Approximate values: calculated results with some random noise added.

Question: For the Vac_O defect in alpha-quartz SiO2, what is the (+2/0) level relative to the valence band maximum in approximate PBE0? Answer: about 2.8 eV.
With the approximate HSE functional, the (0/−2) level relative to the valence band maximum for a Ge_Zr-Ge_Zr pair in monoclinic ZrO2 works out to about 3.80 eV.
In approximate PBE0, the (+1/0) level relative to the valence band maximum associated with a Mg_In-Ge_In pair in c-In2O3 is about 1.05 eV.
The short answer is that the approximate r²SCAN (−1/−2) level relative to the valence band maximum for a C_i-Al_C pair in cubic diamond (C) is 3.34 eV.
The table lists the approximate HSE (+2/+1) level relative to the valence band maximum for a Vac_N-Ca_Ga pair in GaN as 0.85 eV.
We consider a Vac_Ga-Mg_Ga pair in β-Ga2O3 (remark: Mg_Ga–v_Ga(-3) may not be converged; Mg_Ga–v_Ga(-4) may not be converged; Mg_Ga–v_Ga can rearrange into a lower defect), for which the approximate HSE (−3/−4) level relative to the valence band maximum is about 2.63 eV.
For a system consisting of a H_i-Ta_Hf pair in ferroelectric orthorhombic HfO2, the approximate HSE (+2/0) level relative to the valence band maximum is about 4.0 eV.
In this work, the (+1/−1) level relative to the valence band maximum for an Y_Al-F_O pair in α-Al2O3 (R-3c) at the approximate r²SCAN level is 6.3 eV.
We report the approximate HSE (+4/+3) level relative to the valence band maximum for N on O's site next to Si on Y's site in cubic Y2O3 (Ia-3) as 1.41 eV.
Note on a Vac_Hf-P_Si pair in HfSiO4 (I41/amd) (remark: P_Si–v_Hf can rearrange into a lower defect): (−1/−3) level relative to the valence band maximum with approximate HSE is 1.8 eV.
Next is a Zr_Al-La_Al pair in alpha-Al2O3 (R-3c), where approximate PBE0 puts the (+2/+1) level relative to the valence band maximum at 0.43 eV.
If you need the (−1/−2) level relative to the valence band maximum for a N_O-N_O pair in rutile SnO2, approximate r²SCAN gives about 2.2 eV.
With exchange and correlation described by approximate r²SCAN, the (0/−1) level relative to the valence band maximum for a C_Si-B_Si pair in beta-SiC is about 0.5 eV.
